Surrogate-model predictions

α-Al(110) on a cubic MgTe<sub>2</sub>(100) substrate | surrogate r²SCAN+rVV10 (remark: this method failed a lab check: work of separation) | work of separation 0.7 J/m2
cubic C(111) on a rhombohedral ZnTiO<sub>3</sub>(0001) substrate | surrogate r²SCAN+rVV10 | work of separation 0.72 J/m2
cubic Cu<sub>3</sub>TaS<sub>4</sub>(110) on an antiperovskite Sr<sub>3</sub>BiN(110) substrate | surrogate r²SCAN+rVV10 | work of separation 1.51 J/m2
orthorhombic perovskite-structured NaTaO<sub>3</sub>(120)–La(111) interface | surrogate r²SCAN+rVV10 (remark: this method failed a lab check: a work of adhesion's change between two substrates) | work of separation 1.71 J/m2